Estimates, from a fitted model

Columns: ML-estimated fundamental gap [electron volts]; ML-estimated formation enthalpy [eV per atom]; ML-estimated Debye temperature θ_D [K]
CdCu₂SiSe₄ = 1.93 -0.48 240
potassium manganese bromide (KMnBr₃) = 4.30 -1.6 150
P4₂/mnm Ge₀.₈Sn₀.₂O₂ = 4.30 -2.0 690
CsInSn₁.₈Ge₀.₂S₆ = 2.57 -0.79 200
Pd₂GaClO₃ = 1.69 -1.2 300
lanthanum magnesium phosphide (LaMg₃P₃) = 1.12 -1.1 400
Br₆Pb₄S = 2.76 -0.9 120
strontium nickel osmium oxide (Sr₂NiOsO₆) = 0.62 -2.1 350